Estimates, from a fitted model

For each compound: ML-estimated hardness [gigapascals]; ML-estimated modulus of rigidity [GPa]; ML-estimated modulus of compression [GPa]; ML-estimated Debye temperature [kelvins]; ML-estimated highest phonon frequency [cm⁻¹]
As2LaP2Se7 1.9 14.9 29.4 190 450
Pd0.864Cr0.096Pt0.02Bi1.02Ag0.03Se0.94S0.02 2.6 25.3 77 170 230
hafnium silver germanide HfAgGe 3.8 64 127 310 230
titanium aluminum nitride Ti0.22Al0.78N 22 131 203 880 770
MnCoNiPd intermetallic 2.3 67 152 350 260
NCaSi2 7.9 58 90 540 730
Zr0.164Ti0.656Ta0.1Al1.08 intermetallic 5.2 76 116 490 370
Ru0.89Os0.024Co0.056Ir0.03As2 10 100 159 430 330
copper nitride Cu5N8 3.0 15.4 30.5 260 1600
CaCo3Fe3 3.6 52 119 360 310
zirconium manganese phosphide ZrMn6P6 9 94 120 520 420
RhW intermetallic (#63) 5.8 159 300 410 210
tin molybdenum nitride SnMo2N 4.9 76 188 340 590
samarium aluminum germanide Sm2AlGe2 4.7 49.9 82 310 300
thallium cadmium telluride TlCd4Te3 1.0 13.1 32.6 130 150
NH13PbC6O9 1.2 9.0 17.9 280 3400
aluminum molybdenum phosphide AlMo5P2 10 108 243 460 480
AuGeTe (#15) 3.2 24.6 53 180 200
H0.05Nb0.95C0.93 (#225) 22 205 295 780 650
lanthanum zinc germanide La2ZnGe2 4.3 43.3 72 300 220
aluminum cobalt oxide Al3Co5O12 17 107 232 680 740
NdO2Ge2 5.6 42.2 95 320 580
Nb5Ru3 intermetallic 5.9 86 242 380 270
Pt0.99Pd0.08Se1.99P0.01 1.5 28.2 52 200 240